Estimates for ideal, clean interfaces

{"compound": "Nd (0001) [P63/mmc]/Mg2Ge (110) [Fm-3m] interface", "method": "surrogate r²SCAN+rVV10", "remark": "this method failed a lab check: work of separation", "work of separation [J/m²]": 1.63}
{"compound": "P6/mmm TiB2(10-12) on Fd-3m Si(100)", "method": "surrogate r²SCAN+rVV10", "remark": "this method failed a lab check: work of separation", "work of separation [J/m²]": 3.39}
{"compound": "Co2MnSi (111) [Fm-3m]/LaPb3 (111) [Pm-3m] interface", "method": "surrogate r²SCAN+rVV10", "work of separation [J/m²]": 2.49}
{"compound": "LaRh (001) [Cmcm]/InGaP2 (112) [P-4m2] [zincblende (110)] interface", "method": "surrogate r²SCAN+rVV10", "remark": "this method failed a lab check: work of separation", "work of separation [J/m²]": 2.15}